Rough figures, taken from calculations and perturbed at random.

Approximate HSE valence band offset Ev(In0.25Ga0.75As) − Ev(GaAs) for the interface between In0.25Ga0.75As and the GaAs(001) substrate: about 0.00 eV.
For the valence band offset Ev(In0.0625Al0.1875Ga0.75P) − Ev(GaP) of the junction between In0.0625Al0.1875Ga0.75P and GaP grown on Al0.8125Ga0.1875P(110), approximate HSE06 + spin-orbit coupling yields about 0.0 eV.
For reference, the approximate r²SCAN solute segregation energy at the strongest trapping site for a solid solution of rhenium in tungsten at a temperature of 400 K is -0.9 eV.
Q: What is the approximate HSE Eb for neutral defects (positive if bound) for the magnesium–chlorine complex (Mg_Zr–Cl_O) in monoclinic zirconia (P21/c, #14)? A: about 4.76 eV.
The (1+/0) CTL below the CBM for the lithium–calcium complex (Li_Al–Ca_Al) in 2H-aluminum nitride (remark: the host may rearrange around Ca_Al–Li_Al(+1)), according to approximate HSE, is 4.95 eV.
